Machine-learning estimates, not calculations

wurtzite GaN (P63mc), single Sc atom replacing Ga and Ag at a site normally held by Ga side by side by ML-estimated HSE06 → energy lowering upon pairing, Ag_Ga(-1) + Sc_Ga(0) → Ag_Ga–Sc_Ga(-1) 0.09 eV
α-Ge, complex of a single Te atom replacing Ge and the V_Ge defect at nearest-neighbour separation by surrogate HSE06 → binding energy (positive if they attract) (between neutral defects) 3.06 eV
bixbyite In2O3 (Ia-3), Y-on-In substitution next to the N-on-O substitution by estimated HSE06 → complex binding energy for total charge +4 -0.19 eV
beta-Ga2O3 (C2/m), nearest-neighbour pair of Zr at a site normally held by Ga and an extra Ni atom between lattice sites by estimated HSE06 → association energy for Zr_Ga(+1) + Ni_i(0) → Zr_Ga–Ni_i(+1) 0.07 eV
alpha-quartz SiO2, nearest-neighbor pair of interstitial Fe and As replacing an O atom by ML-estimated HSE06 → energy gain upon As_O(+1) + Fe_i(+2) → As_O–Fe_i(+3) -0.43 eV
HfZrO4 (Pc), one N atom in place of a host O atom and the Y_Hf substitutional defect side by side, an ordered alloy by ML-estimated HSE06 → complex binding energy for total charge +1 0.44 eV
3C-SiC (F-43m), As on the Si sublattice and Pt at a site normally held by Si side by side by surrogate HSE06 → binding energy (positive if they attract) (As_Si(+1) + Pt_Si(-1) → As_Si–Pt_Si(0)) 0.43 eV
C (Fd-3m), N substituting for C adjacent to a single Mn interstitial by ML-HSE06 → fixed-charge binding energy (q = +1) 2.96 eV
zinc-blende GaP (F-43m), S substituting for P paired with an extra, interstitial Cr atom by ML-HSE06 → binding energy (positive if they attract) (Fermi level at the conduction band's bottom) 0.65 eV
zinc-blende GaAs (F-43m), W on the Ga sublattice adjacent to one La atom in place of a host Ga atom by ML-estimated HSE06 → binding energy of the pair in charge state +1 0.18 eV
baddeleyite-type HfO2, Cu substitutional on Hf paired with a vanadium interstitial by estimated HSE06 → association energy (neutral pair from neutral constituents, energy cost of separating the pair) 7.51 eV
wurtzite ZnO (P63mc), Li atom occupying a Zn site next to Sr in place of one Zn atom by estimated HSE06 → reaction energy gain for Li_Zn(0) + Sr_Zn(0) → Li_Zn–Sr_Zn(0) 0.33 eV
monoclinic ZrO2, Y occupying one Zr site adjacent to the W-on-Zr substitution by surrogate HSE06 → fixed-charge binding energy for W_Zr(+1) + Y_Zr(-1) → W_Zr–Y_Zr(0) 0.34 eV
litharge-type SnO, Ge substituting for Sn adjacent to one B atom in place of a host Sn atom by estimated HSE06 → binding energy (positive if they attract) (Fermi level at the conduction band's bottom) 0 eV
α-Al2O3 (R-3c), interstitial Be beside a Mn atom occupying an Al site by ML-estimated HSE06 → binding energy with pair and constituents neutral 3.96 eV
hafnon, HfSiO4, Al_Hf-F_O pair by estimated HSE06 → binding energy evaluated at the valence band's top 0.14 eV
orthorhombic Si2N2O, Zn_Si-H_i complex by estimated HSE06 → complex binding energy for total charge 0 1.7 eV
silicon, single Co interstitial in the first coordination shell of one Se atom in place of a host Si atom by estimated HSE06 → binding energy with the Fermi level at the valence band's top -0.76 eV
zinc-blende InP, Hf occupying one In site and Be substituting for In side by side by ML-estimated HSE06 → binding energy (positive if they attract) (Be_In(-1) + Hf_In(+1) → Be_In–Hf_In(0)) 0.29 eV
zinc-blende AlAs, lithium in place of one aluminum atom paired with silicon on the aluminum site by estimated HSE06 → binding energy (positive if they attract) (Fermi level at the valence band's top) 0.21 eV
InGaZnO4 (P2/m), Ba_Zn-Zn_Ga complex, an ordered alloy by ML-estimated HSE06 → fixed-charge binding energy for Ba_Zn(+2) + Zn_Ga(0) → Ba_Zn–Zn_Ga(+2) 0.33 eV
zinc-blende SiGe (F-43m), boron on the silicon site paired with a C_i interstitial, an ordered alloy by ML-estimated HSE06 → fixed-charge binding energy for B_Si(-1) + C_i(+1) → B_Si–C_i(0) 1.31 eV
rhombohedral perovskite LaAlO3, first-neighbour pair formed by one Ta atom in place of a host La atom and a single B atom replacing Al by ML-HSE06 → binding energy associated with B_Al(0) + Ta_La(+2) → B_Al–Ta_La(+2) 0.4 eV
2H-MoS2, Se_S-Cu_i pair by ML-estimated HSE06 → defect-pair binding energy for Se_S(0) + Cu_i(-1) → Se_S–Cu_i(-1) 0.02 eV
MgO (Fm-3m), Co interstitial beside F on the O site by surrogate HSE06 → binding energy evaluated at mid-gap -0.35 eV
rutile SnO2 (P42/mnm), Ga atom occupying a Sn site beside Ca replacing a Sn atom by estimated HSE06 → fixed-charge binding energy for Ca_Sn(-2) + Ga_Sn(-1) → Ca_Sn–Ga_Sn(-3) -0.7 eV
hexagonal La2O3 (P-3m1), complex of S in place of one O atom and S on the O site by surrogate HSE06 → binding energy (positive if they attract) (S_O(+2) + S_O(+2) → S_O–S_O(+4)) 0.98 eV
CuAu-I ordered InGaAs2, As-site vacancy paired with the vanadium interstitial, an ordered alloy by ML-hybrid DFT (HSE06) → binding energy (positive = bound) for V_As^{•} + vanadium_i^{•} -> (V_As–vanadium_i)^{••} 0.46 eV
wurtzite AlN (P63mc), nearest-neighbour pair of the Sr-on-Al substitution and Sr occupying one Al site by estimated HSE06 → neutral-state association energy 0.51 eV
h-BN (P63/mmc), Mg on B's site next to interstitial Co by surrogate HSE06 → energy lowering upon pairing, Mg_B(0) + Co_i(+1) → Mg_B–Co_i(+1) 2.7 eV
β-Si3N4, O at a site normally held by N with Te substituting for N as its nearest neighbour by ML-HSE06 → complex binding energy, O_N(-1) + Te_N(-1) → O_N–Te_N(-2) 1.78 eV
2H-tungsten disulphide (P6₃/mmc), complex formed by an interstitial cobalt atom and an interstitial vanadium atom by ML-predicted hybrid DFT (HSE06) → binding energy (positive if they attract) (between neutral defects) 0.86 eV